These calculated values have been blurred a little, so none is exact.

Note that the approximate HSE06 pair binding energy for neutral pair from neutral constituents (positive if bound) for an Al–Al defect pair (Al_Ge–Al_Ge) in alpha-quartz GeO2 (remark: the host may rearrange around Al_Ge–Al_Ge(0)) is about 0.65 eV.
The approximate HSE06 result for the pair binding energy for neutral pair from neutral constituents (positive if bound) of Nb on W's site next to a vacancy of S in 2H-WS2 (P63/mmc) is about -0.22 eV.
For the pair binding energy for neutral pair from neutral constituents (positive if bound) of a vacancy–Hf defect pair (V_O–Hf_Al) in rhombohedral perovskite LaAlO3, approximate HSE06 yields about 0.4 eV.
Applied to a vacancy–W defect pair (V_Ga–W_In) in InGaZnO4 (P2/m, alloy in an ordered configuration) (remark: W_In–v_Ga(0) can rearrange into a lower defect; W_In–v_Ga can rearrange into a lower defect; the host may rearrange around v_Ga(0); v_Ga can rearrange into a lower defect), approximate HSE06 gives the pair binding energy for neutral pair from neutral constituents (positive if bound) as about 6.12 eV.
The entry for a Ga–As defect pair (Ga_As–As_Ga) in GaAs records the approximate HSE06 pair binding energy for neutral pair from neutral constituents (positive if bound) as about 2.87 eV.
For a Be–B defect pair (Be_Ga–B_Ga) in GaAs, the pair binding energy for neutral pair from neutral constituents (positive if bound) expected from approximate HSE06 is 0.41 eV.
Modelling a S–Be defect pair (S_N–Be_Ga) in GaN with approximate HSE06, one finds that the pair binding energy for neutral pair from neutral constituents (positive if bound) is about 3.91 eV.
For a Te–N defect pair (Te_Si–N_Si) in Si, the pair binding energy for neutral pair from neutral constituents (positive if bound) expected from approximate HSE06 is 2.23 eV.
For a Ge–Ge defect pair (Ge_Ga–Ge_Ga) in GaN, the pair binding energy for neutral pair from neutral constituents (positive if bound) at the approximate HSE06 level of theory is -0.35 eV.
Q: What is the approximate HSE06 pair binding energy for neutral pair from neutral constituents (positive if bound) for Sb on Sn's site next to a vacancy of O in rutile SnO2 (P42/mnm)? A: about 0.7 eV.
When an Y–Mg defect pair (Y_Hf–Mg_Hf) in baddeleyite-type HfO2 is treated with approximate HSE06, the pair binding energy for neutral pair from neutral constituents (positive if bound) is 1.21 eV.
The pair binding energy for neutral pair from neutral constituents (positive if bound) for a Zn–O defect pair (Zn_Ga–O_As) in GaAs, according to approximate HSE06, is 1.4 eV.
Evaluating the pair binding energy for neutral pair from neutral constituents (positive if bound) for a Zn–Hf defect pair (Zn_Al–Hf_Al) in alpha-Al2O3 (R-3c) with approximate HSE06 gives 6.68 eV.
The approximate HSE06 data give the pair binding energy for neutral pair from neutral constituents (positive if bound) for a F–vacancy defect pair (F_i–V_Si) in 4H-SiC (P63mc) (remark: v_Si–F_i can rearrange into a lower defect; v_Si can rearrange into a lower defect) as 5.50 eV.
The approximate HSE06 value of the pair binding energy for neutral pair from neutral constituents (positive if bound) for a F–B defect pair (F_i–B_Si) in low quartz (SiO2) (remark: B_Si–F_i(0) can rearrange into a lower defect; B_Si–F_i can rearrange into a lower defect; F_i can rearrange into a lower defect) is about 2.1 eV.
The value we adopt for the approximate HSE06 pair binding energy for neutral pair from neutral constituents (positive if bound) of a C–Al defect pair (C_N–Al_Si) in β-Si3N4 is 1.01 eV.
